These notes report only estimates from a machine-learned model of what the named methods would give, not calculations or measurements. Some random noise has been added.

Method: estimated r²SCAN; property: bulk-to-interface transfer energy (dopant energy at the best interface site minus that in the semiconductor); structure: HfRh on Si(111) with interstitial Ni at the interface (remark: an idealized interface); value: -1.2 eV.
According to estimated HSE, the binding energy (positive if they attract) (between neutral defects) for the Fe_Si-As_Si complex in Si equals 1.7 eV.
In estimated r²SCAN, the relaxed adhesion energy (work per area to split the interface, minimized over which surface keeps the impurity) associated with Au(111) on Ti-terminated 211 MAX-structured Ti2SC(0001) with 0.89 ML of O between them (remark: not checked against measurements) is 0.1 J/m^2.
Here the energy of segregation (dopant at the optimal interface site minus dopant in the semiconductor) for one B atom in place of a host Ge atom at the interface between Ni3Si and Ge(110) (remark: an idealized interface) is given by estimated r²SCAN as -0.3 eV.
